Estimated by a model fitted to DFT

Crystal & Space group & Case & Theory & Result \\
\hline
wurtzite GaN & P63mc & iron substituting for gallium paired with strontium at a gallium site & ML-estimated HSE06 & binding energy of the -1 complex 0.12 eV \\
monoclinic HfO2 & - & first-neighbour pair formed by an extra Be atom between lattice sites and S on the O sublattice & ML-estimated HSE06 & fixed-charge binding energy for S_O(0) + Be_i(-2) → S_O–Be_i(-2) 0.67 eV \\
4H-SiC & P63mc & first-neighbour pair formed by Bi on the C sublattice and Be on the Si sublattice & ML-HSE06 & pair binding energy for a Fermi level at the conduction band's bottom 1.56 eV \\
alpha-Al2O3 & R-3c & complex of Ta at a site normally held by Al and a single O vacancy at nearest-neighbour separation & ML-HSE06 & binding energy (attraction positive) for Ta_Al(+2) + v_O(0) → Ta_Al–v_O(+2) 1.08 eV \\
wurtzite AlN & - & Ge on Al's site next to Mn on Al's site & ML-estimated HSE06 & binding energy (positive if they attract) (Ge_Al(+1) + Mn_Al(+1) → Ge_Al–Mn_Al(+2)) -0.46 eV \\
diamond cubic Si & Fd-3m & nearest-neighbor pair of Sr on the Si site and a Sb atom occupying a Si site & estimated HSE06 & neutral-state association energy 1.09 eV \\
monoclinic ZrO2 & - & Cu_Zr-Se_O complex & ML-HSE06 & binding energy for Cu_Zr(-3) + Se_O(0) → Cu_Zr–Se_O(-3) 1.27 eV \\